Ba2FeCuAl4 (Amm2) | ML-r2SCAN | wavelength of the reflectance dip: 510 nm
TiCuC (P-62m) | ML-r2SCAN | wavelength of the reflectance dip: 535 nm
Y2HfGa4Ni3Ag3 (Cmcm) | ML-r2SCAN | wavelength of the reflectance dip: 440 nm
YMgGaSn (Pmmm) | ML-r2SCAN | wavelength of the reflectance dip: 604 nm
Ti5TaSn2 (I4/mmm) | ML-r2SCAN | wavelength of the reflectance dip: 466 nm
LaCo2Ga6Al3 (P6/mmm) | ML-r2SCAN | wavelength of the reflectance dip: 442 nm
Ag2RuPd6 (C2/m) | ML-r2SCAN | wavelength of the reflectance dip: 460 nm
LaThCo4 (Pmmm) | ML-r2SCAN | wavelength of the reflectance dip: 562 nm
YAgInGa4 (P4/mmm) | ML-r2SCAN | wavelength of the reflectance dip: 594 nm
PuCo3Ni2Ir3Pd (P3m1) | ML-r2SCAN | wavelength of the reflectance dip: 512 nm
HfSbN (P4/nmm) | ML-r2SCAN | wavelength of the reflectance dip: 494 nm
Ba3AuCo3Ge2 (Cmmm) | ML-r2SCAN | wavelength of the reflectance dip: 489 nm
Mn3Cu5 (Cmmm) | ML-r2SCAN | wavelength of the reflectance dip: 525 nm
Sr5Ca5In4Ge2 (Pmma) | ML-r2SCAN | wavelength of the reflectance dip: 508 nm
Sr2CaPd3Si4 (P-4m2) | ML-r²SCAN+rVV10 | wavelength of the reflectance dip: 431 nm
Sc2CN (R-3m) | ML-r2SCAN | wavelength of the reflectance dip: 457 nm